Estimates for ideal, clean interfaces

Within ML-r2SCAN+rVV10, P-3m1 TiTe2(0001) on P-62m Pt2Ge(10-11) is found to have a work of separation of 1.08 J/m².
Within ML-r2SCAN+rVV10, I4/mmm Mn2Au(001) on Ibam SiSe2(010) (remark: this method failed a lab check: work of separation) is found to have a work of separation of 1.32 J/m².
Ta<sub>6</sub>S(001)/Pd<sub>2</sub>B(110) was studied in ML-r2SCAN+rVV10, where its work of separation equals 4.37 J/m².
Within ML-r2SCAN+rVV10, P63/mmc MoS2(0001) on F-43m GaSb(111)B is found to have a work of separation of 0.24 J/m².
Within ML-r2SCAN+rVV10, the TiB(101)–Ca(111) interface (remark: this method has passed no lab check, and failed one on pairs that react) is found to have a work of separation of 2.22 J/m².
cubic C(110)/BaBiO<sub>3</sub>(111) was studied in ML-r2SCAN+rVV10, where its work of separation equals 2.27 J/m².
Pm-3m NbRh3(111) on Fd-3m YIr2(111) was studied in ML-r2SCAN+rVV10, where its work of separation equals 4.23 J/m².
Within ML-r2SCAN+rVV10, Ti<sub>2</sub>O(01-11)/ZrNi<sub>3</sub>(10-10) is found to have a work of separation of 4.01 J/m².